Surrogate-model predictions

Q: What does ML-HSE06 give for a complex of a Bi_Si substitution and a Cu atom at an interstitial site in diamond cubic Si?
A: The complex binding energy, Bi_Si(0) + Cu_i(0) → Bi_Si–Cu_i(0) is 0.31 eV.

Task: estimate the ML-estimated HSE06 result for potassium replacing an aluminum atom paired with titanium substituting for aluminum in α-Al2O3 (remark: shallow levels aren't counted).
Answer: ε(+1/0) above the valence band maximum 1.3 eV

Q: What does estimated HSE06 give for Mg on the Si site next to substitutional Sc on the Si sublattice in α-quartz SiO2?
A: The stabilization energy of the pair in Mg_Si(0) + Sc_Si(-1) → Mg_Si–Sc_Si(-1) is 1.7 eV.

Task: estimate the surrogate hybrid DFT (HSE06) result for substitutional Sb on the Si site next to substitutional vanadium on the Si site in 4H-SiC.
Answer: binding energy E_b (> 0 is attractive) for neutral pair from neutral constituents 1.69 eV

Task: estimate the surrogate HSE06 result for a Cu_Ga substitution paired with an extra, interstitial O atom in cubic GaP.
Answer: defect-pair binding energy for Cu_Ga(-2) + O_i(0) → Cu_Ga–O_i(-2) 0.07 eV

Task: estimate the ML-estimated HSE06 result for the C_O-Na_i complex in monoclinic HfO2 (P21/c) (remark: shallow levels aren't counted).
Answer: transition level above valence band (+2/0) 2.67 eV

Q: What does estimated HSE06 give for Al occupying one Zr site adjacent to a single Ta atom replacing Zr in monoclinic ZrO2?
A: The pair binding energy (Al_Zr(-1) + Ta_Zr(0) → Al_Zr–Ta_Zr(-1)) is 0.09 eV.

Task: estimate the estimated HSE06 result for the 1NN complex of one C atom in place of a host Si atom with Mg at a site normally held by Si in orthorhombic Si2N2O (remark: shallow levels aren't counted).
Answer: -1/-2 charge-state transition energy above the VBM 2.41 eV

Task: estimate the ML-HSE06 result for the Na_In-Cu_i complex in bixbyite In2O3.
Answer: reaction energy gain for Na_In(-2) + Cu_i(+1) → Na_In–Cu_i(-1) 1.57 eV

Task: estimate the ML-HSE06 result for migration of interstitial Pt in LaAlO3 (R-3c) (rhombohedral, charge 0).
Answer: rate-limiting migration barrier 1.47 eV

Q: What does ML-estimated r2SCAN give for the interstitial Bi atom carrying total charge +5 in Sc2O3 (Ia-3) (bixbyite)?
A: The hopping barrier for long-range diffusion is 2.45 eV.

Q: What does surrogate HSE06 give for the O_N-Cu_i complex in h-BN (P63/mmc)?
A: The binding energy (positive if they attract) (Fermi level at the conduction band's bottom) is 1.63 eV.

Q: What does ML-predicted r2SCAN give for interstitial Pd atoms with charge 0 in zinc-blende ZnSe?
A: The long-range migration barrier is 0.4 eV.

Q: What does ML-estimated HSE06 give for the Fe_Al-V_As complex in B3 AlAs?
A: The binding energy for E_F pinned at mid-gap is 1.29 eV.

Task: estimate the ML-HSE06 result for P on Ti's site next to a vacancy of Ti in anatase TiO2 (I41/amd).
Answer: complex binding energy with E_F at the conduction band's bottom 0.88 eV

Q: What does ML-HSE06 give for the first-neighbour pair formed by C at a site normally held by Si and Nb occupying one Si site in beta-Si3N4 (remark: shallow levels aren't counted)?
A: The thermodynamic 0/-1 level above the valence band is 3.51 eV.

Task: estimate the ML-HSE06 result for the Mg_Be-Cu_i complex in α-BeO.
Answer: pair binding energy for a Fermi level at the conduction band's bottom 0.27 eV

Task: estimate the surrogate HSE06 result for a complex of a Sc_Zn substitution and a F interstitial in wurtzite ZnO (P63mc) (remark: shallow levels aren't counted).
Answer: +1/0 thermodynamic level (from VBM) 0.09 eV

Q: What does estimated HSE06 give for a Cl atom occupying an O site paired with Mo on the Ga site in β-Ga2O3 (remark: shallow levels aren't counted)?
A: The transition level above valence band (+3/+2) is 1.59 eV.

Q: What does ML-HSE06 give for Se migration by the interstitial mechanism in InP (F-43m) (zinc-blende, charge 0)?
A: The migration barrier is 0.94 eV.

Task: estimate the ML-predicted HSE06 result for a nearest-neighbor pair of a Be_i interstitial and Al in place of one Si atom in HfSiO4 (I41/amd).
Answer: binding energy at E_F = the conduction band's bottom -0.79 eV

Task: estimate the ML-predicted HSE06 result for a nearest-neighbor pair of sodium replacing a copper atom and gallium on the copper site in cuprite Cu2O.
Answer: reaction energy gain for Ga_Cu(0) + Na_Cu(0) → Ga_Cu–Na_Cu(0) 0.08 eV

Task: estimate the ML-predicted r2SCAN result for migration of interstitial sulfur in La2O3 (P-3m1) (hexagonal, charge 0).
Answer: migration barrier 0.88 eV

Q: What does estimated HSE06 give for the first-neighbour pair formed by substitutional Ta on the Al site and Si at a site normally held by Al in wurtzite AlN?
A: The binding energy in the neutral charge state is 1.04 eV.

Q: What does surrogate HSE06 give for the Br_Sb-K_Ga complex in zinc-blende GaSb?
A: The defect-pair binding energy for Br_Sb(+1) + K_Ga(-2) → Br_Sb–K_Ga(-1) is 1.42 eV.

Task: estimate the ML-HSE06 result for a complex of copper on the indium site and a Te_As substitution in CuAu-I ordered InGaAs2 (P-4m2) (an ordered alloy).
Answer: binding energy (positive if they attract) (Cu_In(-2) + Te_As(+1) → Cu_In–Te_As(-1)) 0.84 eV

Task: estimate the ML-estimated HSE06 result for sodium substituting for titanium paired with a Zr_Sr substitution in tetragonal SrTiO3 (remark: shallow levels aren't counted).
Answer: -1/-2 charge-state transition energy above the VBM 3.39 eV

Task: estimate the ML-estimated HSE06 result for the N interstitial directly beside an extra N atom between lattice sites in diamond.
Answer: complex binding energy with E_F at the conduction band's bottom 1.15 eV

Task: estimate the surrogate HSE06 result for Cu on Ga's site next to Mg on Ga's site in zinc-blende GaAs.
Answer: binding energy (positive if they attract) (Cu_Ga(0) + Mg_Ga(-1) + h⁺ → Cu_Ga–Mg_Ga(0)) 0.16 eV

Task: estimate the ML-estimated HSE06 result for a complex of an extra, interstitial Co atom and an extra, interstitial H atom in wurtzite GaN (P63mc).
Answer: neutral binding energy 1.88 eV

Q: What does surrogate HSE06 give for a H_i interstitial beside sulfur on the molybdenum site in bulk 2H-MoS2 (remark: shallow levels aren't counted)?
A: The transition level above valence band (+1/0) is 0.26 eV.

Q: What does ML-HSE06 give for a complex of a Na atom at an interstitial site and an extra, interstitial S atom in 2H-WS2 (P63/mmc)?
A: The binding energy (positive if they attract) (Na_i(+1) + S_i(-1) → Na_i–S_i(0)) is 0.67 eV.